ML estimates:

V3Ir/3C-SiC(110) Schottky contact by ML-r2SCAN with HSE06 band edges (remark: this method failed a lab check) -> electron Schottky barrier 0.46 eV
Mn3Se in I-42m, (110)-oriented surface by ML-r²SCAN -> E_vac − EF 3.84 eV
Ba8Mn3Ge3 in R3, (3-1-21)-oriented surface by ML-r2SCAN+rVV10 -> surface energy σ 0.53 J/m^2
a-Ti–W–Nb–O (17.8 at.% Ti, 6.6 at.% W, 5.7 at.% Nb and 69.8 at.% O) by ML-r²SCAN (remark: a learned potential made the glass) -> ε(0) 23.0